Rough figures, taken from calculations and perturbed at random.

If approximate HSE06 + SOC is used for an AlPSb (Sb fraction 0.9375)/AlGaSb (Al fraction 0.375) heterostructure, pseudomorphic on GaSb(110), the resulting CBM of the second layer relative to the first layer is about -0.04 eV.
If approximate HSE06 + SOC is used for a SiGe (Ge fraction 0.53125)/SiGe (Ge fraction 0.375) heterostructure, pseudomorphic on Si0.75Ge0.25(110), the resulting CBM of the second layer relative to the first layer is about -0.07 eV.
Property: CBM of the second layer relative to the first layer; system: a ZnCdS (Zn fraction 0.9375)/GaAsP (P fraction 0.6875) heterostructure, pseudomorphic on Al0.9375Ga0.0625P(110) (remark: this method failed a lab check: barrier for electrons); approximate HSE06 + SOC value: 0.15 eV.
Q: What is the approximate HSE06 + SOC CBM of the second layer relative to the first layer for InAs0.9375Sb0.0625/In0.1875Ga0.8125Sb on InAs0.9375Sb0.0625(001)? A: 0.90 eV.
Next is InP/AlAs on In0.5Al0.5P(001), where approximate HSE06 + SOC puts the CBM of the second layer relative to the first layer at about 0.28 eV.
Question: For an InAlP (In fraction 0.4375)/AlGaAs (Al fraction 0.25) heterostructure, pseudomorphic on GaAs(110), what is the CBM of the second layer relative to the first layer in approximate HSE06 + SOC? Answer: -0.10 eV.
The approximate dielectric-dependent hybrid + SOC number for the CBM of the second layer relative to the first layer of PbHf0.75Sn0.25O3/PbHfO3 on PbHf0.75Sn0.25O3(001) (remark: this method failed a lab check: barrier for electrons) is 0.1 eV.
The CBM of the second layer relative to the first layer obtained with approximate HSE06 + SOC for an Al0.125Ga0.875As0.5P0.5/AlGaAs (Al fraction 0.3125) heterostructure, pseudomorphic on GaAs(001) is about 0.0 eV.
At the approximate HSE06 + SOC level, the CBM of the second layer relative to the first layer for a gallium antimonide/In0.5Ga0.5As0.25Sb0.75 heterostructure, pseudomorphic on GaSb(001) is -0.38 eV.
Going by approximate HSE06 + SOC, the CBM of the second layer relative to the first layer for an AlGaP (Al fraction 0.6875)/gallium arsenide heterostructure, pseudomorphic on GaAs(001) should be 0.27 eV.
Going by approximate HSE06 + SOC, the CBM of the second layer relative to the first layer for a ZnSSe (Se fraction 0.75)/Zn0.375Mg0.625S0.1875Se0.8125 heterostructure, pseudomorphic on MgS(001) should be 0.04 eV.
Modelling a germanium/In0.125Ga0.875As0.5625P0.4375 heterostructure, pseudomorphic on AlAs0.875P0.125(110) (remark: this method failed a lab check: barrier for electrons) with approximate HSE06 + SOC, one finds that the CBM of the second layer relative to the first layer is about 0.15 eV.
For a SiGe (Ge fraction 0.21875)/SiSn (Sn fraction 0.03125) heterostructure, pseudomorphic on Si0.75Ge0.25(001), we find the approximate HSE06 + SOC CBM of the second layer relative to the first layer to be about -0.2 eV.
Applied to SrHf0.75Sn0.25O3/PbHfO3 on PbHfO3(001) (remark: this method failed a lab check: barrier for electrons), approximate dielectric-dependent hybrid + SOC gives the CBM of the second layer relative to the first layer as about -1.98 eV.
According to approximate dielectric-dependent hybrid + SOC, the CBM of the second layer relative to the first layer for a β-Al0.5In0.25Ga1.25O3/β-(Al0.25Ga0.75)2O3 heterostructure, pseudomorphic on β-Ga2O3(−201) equals 0.11 eV.
Within approximate HSE06 + SOC, the CBM of the second layer relative to the first layer for In0.5625Ga0.4375As0.75Sb0.25/AlAs0.0625Sb0.9375 on InAs(001) comes to about 1.16 eV.
Q: What is the approximate HSE06 + SOC CBM of the second layer relative to the first layer for Si/Si0.375Ge0.625 on Si(001)? A: about 0.2 eV.
